Machine-learning estimates, not calculations

## Cr3C2(001) (Pnma) on AgCl(100) (Fm-3m)
surrogate r2SCAN+rVV10 results
remark: this method failed a lab check: work of separation
work of separation per unit area: 1.6 J/m^2

## NbAu2(10-10) (P6/mmm) on Na3Sb(10-10) (P6_3/mmc)
surrogate r2SCAN+rVV10 results
remark: this method failed a lab check: work of separation
work of separation per unit area: 1.6 J/m^2

## TiRe(111) (Pm-3m) on Ni2In3(01-11) (P-3m1)
surrogate r2SCAN+rVV10 results
work of separation per unit area: 3.4 J/m^2

## P6/mmm HfB2(0001) on Pnma PdGe(011)
surrogate r2SCAN+rVV10 results
work of separation per unit area: 3.7 J/m^2

## I4/mmm HfH2(101) on Pmc21 ScAlN2(100) [wurtzite (11-20)]
surrogate r2SCAN+rVV10 results
remark: this method failed a lab check: work of separation
work of separation per unit area: 2 J/m^2

## Mo3Ge(100) (Pm-3n) on LiZnN(100) (F-43m)
surrogate r2SCAN+rVV10 results
remark: this method failed a lab check: work of separation
work of separation per unit area: 3.3 J/m^2

## La4Ti3O12(0001) (R-3) on SiC2N4(111) (Pn-3m)
surrogate r2SCAN+rVV10 results
work of separation per unit area: 1.5 J/m^2

## Re(0001) (P6_3/mmc) on TaB2(10-11) (P6/mmm)
surrogate r2SCAN+rVV10 results
work of separation per unit area: 4.1 J/m^2

## TbZn(100) (Pm-3m) on CaHBr(001) (P4/nmm)
surrogate r2SCAN+rVV10 results
remark: this method failed a lab check: work of separation
work of separation per unit area: 0.5 J/m^2

## WN(10-10) (P-6m2) on Rb2PtS2(011) (Immm)
surrogate r2SCAN+rVV10 results
remark: this method failed a lab check: work of separation
work of separation per unit area: 0.6 J/m^2

## TiC(100) (Fm-3m) on HfH2(101) (I4/mmm)
surrogate r2SCAN+rVV10 results
work of separation per unit area: 2.6 J/m^2

## Au(111) on ZnF2(100) (rutile structure)
surrogate r2SCAN+rVV10 results
remark: this method has passed no lab check, and failed one on pairs that react
interface separation energy: 0.4 J/m^2

## Fm-3m Ag(110) on Pm-3n Nb3Ge(100)
surrogate r2SCAN+rVV10 results
work of separation per unit area: 2.7 J/m^2

## RbTbSe2(10-14) (R-3m) on Sr2Ge(010) (Pnma)
surrogate r2SCAN+rVV10 results
work of separation per unit area: 0.8 J/m^2

## P63/mmc Lu(10-11) on Fm-3m Rh2P(111)
surrogate r2SCAN+rVV10 results
work of separation per unit area: 3.9 J/m^2

## PdTe2(0001) (P-3m1) on BeTe(111)A (F-43m)
surrogate r2SCAN+rVV10 results
remark: this method failed a lab check: work of separation
work of separation per unit area: 0.6 J/m^2

## Co(0001) on top of B-terminated aluminium diboride-structured MgB2(10−14)
surrogate r2SCAN+rVV10 results
remark: this method has passed no lab check, and failed one on pairs that react
interface separation energy: 3 J/m^2

## I4/mmm In(001) on Pm-3m HoHg(110)
surrogate r2SCAN+rVV10 results
work of separation per unit area: 1.7 J/m^2

## I4/mmm CsAuCl3(112) on C2/m AlNbO4(110)
surrogate r2SCAN+rVV10 results
work of separation per unit area: 0.5 J/m^2

## TiH2(101) (I4/mmm) on PbSb2O6(11-20) (P-31m)
surrogate r2SCAN+rVV10 results
remark: this method failed a lab check: work of separation
work of separation per unit area: 2.7 J/m^2

## TiN(100) (Fm-3m) on Cu2CdGeTe4(001) (I-42m)
surrogate r2SCAN+rVV10 results
remark: this method failed a lab check: work of separation
work of separation per unit area: 1 J/m^2

## Ti4O5(100) (I4/m) on Ba2ZrO4(001) (I4/mmm)
surrogate r2SCAN+rVV10 results
remark: this method failed a lab check: work of separation
work of separation per unit area: 1.6 J/m^2

## Fm-3m ThSe(100) on P63/mmc Hf(10-11)
surrogate r2SCAN+rVV10 results
work of separation per unit area: 2.1 J/m^2

## Ta2GaC(0001) (P6_3/mmc) on GaAs(111)A (F-43m)
surrogate r2SCAN+rVV10 results
remark: this method failed a lab check: work of separation
work of separation per unit area: 2.8 J/m^2